1. amorphous Zn0.31Sn0.28Hf0.26Zr0.15O1.69: ML-r²SCAN+rVV10 (remark: a learned potential made the glass) mass density 7.02 g/cm^3
2. amorphous Al60Zr40 oxynitride with 6% N: ML-r²SCAN+rVV10 (remark: a learned potential made the glass) mass density 4.26 g/cm^3
3. amorphous Zr0.54Zn0.23Mg0.14Ga0.09O1.585: ML-r²SCAN+rVV10 (remark: a learned potential made the glass) mass density 5.21 g/cm^3
4. amorphous Si64Ta36 oxide: ML-r²SCAN+rVV10 (remark: a learned potential made the glass) mass density 4.17 g/cm^3
5. amorphous Co25Hf63Si12: ML-r2SCAN (remark: a learned potential made the glass) mass density 12.49 g/cm^3
6. amorphous Al0.57Sr0.23La0.2O1.385: ML-r²SCAN+rVV10 (remark: a learned potential made the glass) mass density 4.16 g/cm^3
7. amorphous Al55B45 oxynitride with 9% N: ML-r²SCAN+rVV10 (remark: a learned potential made the glass) mass density 2.65 g/cm^3
8. amorphous Ge31S12Te57: ML-r²SCAN+rVV10 (remark: a learned potential made the glass) mass density 5.03 g/cm^3
9. amorphous Co42Fe18Ta23Zn17: ML-r2SCAN (remark: a learned potential made the glass) mass density 11.23 g/cm^3
10. amorphous SiCaOxNy (Si:Ca = 71:29, O:N = 73:27): ML-r²SCAN+rVV10 (remark: a learned potential made the glass) mass density 2.75 g/cm^3
11. amorphous In36S25Te39: ML-r²SCAN+rVV10 (remark: a learned potential made the glass) mass density 5.26 g/cm^3
12. amorphous Si59Li31P10 oxide: ML-r²SCAN+rVV10 (remark: a learned potential made the glass) mass density 2.32 g/cm^3
13. amorphous Zn0.44Zr0.4Al0.16O1.48: ML-r²SCAN+rVV10 (remark: a learned potential made the glass) mass density 5.16 g/cm^3
14. amorphous Mg41Ni39B20: ML-r2SCAN (remark: a learned potential made the glass) mass density 4.37 g/cm^3
15. amorphous Ni0.6Cu0.4: ML-r2SCAN (remark: a learned potential made the glass) mass density 9.07 g/cm^3
16. amorphous Hf14Ni82P4: ML-r2SCAN (remark: a learned potential made the glass) mass density 10.38 g/cm^3
17. amorphous Pb0.66Ta0.34O1.51: ML-r²SCAN+rVV10 (remark: a learned potential made the glass) mass density 8.24 g/cm^3
18. amorphous As0.7Sb0.3: ML-r²SCAN+rVV10 (remark: a learned potential made the glass) mass density 5.42 g/cm^3
19. amorphous N68P27Mg5 oxide: ML-r²SCAN+rVV10 (remark: a learned potential made the glass) mass density 3.15 g/cm^3
20. amorphous La67Ta33 oxynitride with 70% N: ML-r²SCAN+rVV10 (remark: a learned potential made the glass) mass density 7.30 g/cm^3
21. amorphous N41Zr59: ML-r2SCAN (remark: a learned potential made the glass) mass density 6.41 g/cm^3
22. amorphous Mg59B28Ta13 oxide: ML-r²SCAN+rVV10 (remark: a learned potential made the glass) mass density 4.00 g/cm^3
23. amorphous Sn27Ge6Se52Te15: ML-r²SCAN+rVV10 (remark: a learned potential made the glass) mass density 5.19 g/cm^3
24. amorphous Fe66Ni19P4Ta11: ML-r2SCAN (remark: a learned potential made the glass) mass density 9.31 g/cm^3
25. amorphous Sb51Ga41Zn8 oxide: ML-r²SCAN+rVV10 (remark: a learned potential made the glass) mass density 5.75 g/cm^3
26. amorphous C22Fe73Ga5: ML-r2SCAN (remark: a learned potential made the glass) mass density 7.34 g/cm^3
27. amorphous Al27Se16Te57: ML-r²SCAN+rVV10 (remark: a learned potential made the glass) mass density 4.81 g/cm^3
28. amorphous Ni53Si36Zr11: ML-r2SCAN (remark: a learned potential made the glass) mass density 6.87 g/cm^3
29. amorphous Al0.95P0.05O1.55: ML-r²SCAN+rVV10 (remark: a learned potential made the glass) mass density 3.12 g/cm^3
30. amorphous HfYAlOxNy (Hf:Y:Al = 65:17:18, O:N = 86:14): ML-r²SCAN+rVV10 (remark: a learned potential made the glass) mass density 7.99 g/cm^3
31. amorphous Se44Te56: ML-r²SCAN+rVV10 (remark: a learned potential made the glass) mass density 5.25 g/cm^3
32. amorphous Ge6Sb22Te72: ML-r²SCAN+rVV10 (remark: a learned potential made the glass) mass density 5.80 g/cm^3